Calculated results with some random noise added

wurtzite AlN in P63mc, complex of Zn occupying one Al site and Be occupying one Al site at nearest-neighbour separation
functional: approximate HSE06
neutral-state association energy: 0.1 eV